# Surrogate-model predictions for known or invented materials (not simulated directly)

KNbO3/YLuO3 on EuScO3(001) by an ML model of a dielectric-dependent hybrid + SOC (remark: this method failed a lab check) => electron barrier from the first layer into the second 3.81 eV